Rough figures, taken from calculations and perturbed at random

| compound | space group | system | theory | result |
|---|---|---|---|---|
| monoclinic ZrO2 | - | Hf on Zr's site next to N on O's site | approximate HSE06 | E_C − ε(+4/+2) 3.49 eV |
| HfO2 | Pca21 | W(i) [+6], polar orthorhombic | approximate r2SCAN | activation energy for migration (along [0 0 1]) 1.73 eV |